Surrogate-model predictions

The Mg–Bi complex (Mg<sub>Si</sub>–Bi<sub>Si</sub>) in 4H-SiC (P6<sub>3</sub>mc) was studied in estimated HSE06, where its pairing energy (positive if bound) for Bi<sub>Si</sub><sup>+1</sup> + Mg<sub>Si</sub><sup>0</sup> ⇌ (Bi<sub>Si</sub>–Mg<sub>Si</sub>)<sup>+1</sup> equals 0.25 eV.
The Ni–Be complex (Ni<sub>i</sub>–Be<sub>Ga</sub>) in beta-Ga<sub>2</sub>O<sub>3</sub> (C2/m) was studied in estimated HSE06, where its pairing energy (positive if bound) for Be<sub>Ga</sub><sup>-1</sup> + Ni<sub>i</sub><sup>+2</sup> ⇌ (Be<sub>Ga</sub>–Ni<sub>i</sub>)<sup>+1</sup> equals 1.75 eV.
Within ML-HSE06, the Ni–Si complex (Ni<sub>i</sub>–Si<sub>O</sub>) in ceria (CeO<sub>2</sub>) (remark: shallow levels aren't counted) is found to have a transition level ε(−2/−1) measured down from the CBM of 0.56 eV.
Within estimated HSE06, the Na–Lu complex (Na<sub>Hf</sub>–Lu<sub>Hf</sub>) in monoclinic HfO<sub>2</sub> (P2<sub>1</sub>/c) (remark: shallow levels aren't counted) is found to have a transition level ε(0/+1) measured from the VBM of 0.5 eV.
The Te–Se complex (Te<sub>O</sub>–Se<sub>O</sub>) in alpha-quartz SiO<sub>2</sub> was studied in ML-estimated HSE06 (remark: shallow levels aren't counted), where its transition level ε(0/+1) measured from the VBM equals 2.38 eV.
Within ML-estimated HSE06, the Ni–C complex (Ni<sub>i</sub>–C<sub>O</sub>) in rutile SnO<sub>2</sub> (remark: shallow levels aren't counted) is found to have a transition level ε(+2/+4) measured down from the CBM of 1.47 eV.
Within ML-predicted HSE06, the Sr–C complex (Sr<sub>Al</sub>–C<sub>As</sub>) in aluminum arsenide (AlAs) is found to have a pairing energy (positive if bound) for Fermi energy at the conduction band edge of -0.04 eV.
Migration of the F<sub>As</sub>–V<sub>As</sub> pair in gallium arsenide (GaAs) (triply positive) was studied in ML-HSE06, where its migration barrier equals 2.45 eV.
Within ML-predicted HSE06, the Ta–Si complex (Ta<sub>Zn</sub>–Si<sub>Zn</sub>) in zinc oxide (ZnO) is found to have a pairing energy (positive if bound) for neutral defects of -0.96 eV.
Within ML-predicted HSE06, the Mn–Sn complex (Mn<sub>i</sub>–Sn<sub>B</sub>) in h-BN (P6<sub>3</sub>/mmc) is found to have a pairing energy (positive if bound) for Sn<sub>B</sub><sup>0</sup> + Mn<sub>i</sub><sup>+1</sup> ⇌ (Sn<sub>B</sub>–Mn<sub>i</sub>)<sup>+1</sup> of 2.22 eV.
Within estimated HSE06, Li on Al's site next to Mg on Al's site in α-Al2O3 (R-3c) is found to have a pairing energy (positive if bound) for Li<sub>Al</sub><sup>+1</sup> + Mg<sub>Al</sub><sup>-1</sup> ⇌ (Li<sub>Al</sub>–Mg<sub>Al</sub>)<sup>0</sup> of 0.76 eV.
Ba on Mo's site next to C on S's site in 2H-MoS2 (P63/mmc) was studied in ML-estimated HSE06 (remark: shallow levels aren't counted), where its transition level ε(0/+1) measured from the VBM equals 0.17 eV.